Surrogate-model predictions

Q: What does ML-predicted HSE06 hybrid DFT give for P on N's site next to Re on Ga's site in wurtzite GaN in P63mc (remark: shallow levels aren't counted)?
A: The (2+/+) defect level above the top of the valence band is 1.59 eV.

Q: What does estimated HSE06 hybrid DFT give for the P-S pair (P(Si)–S(Si)) in 4H-SiC?
A: The pairing energy for P(Si)[+] + S(Si)[0] -> (P(Si)–S(Si))[+] (energy cost of separating the pair) is 0.47 eV.

Q: What does ML-estimated HSE06 hybrid DFT give for the As-Ti pair (As(Al)–Ti(Al)) in AlN (remark: shallow levels aren't counted)?
A: The (3+/2+) defect level above the top of the valence band is 2.34 eV.

Q: What does ML-estimated HSE06 hybrid DFT give for the P-Mn pair (P(In)–Mn(i)) in c-In2O3 (remark: shallow levels aren't counted)?
A: The (3+/2+) defect level below the bottom of the conduction band is 0.73 eV.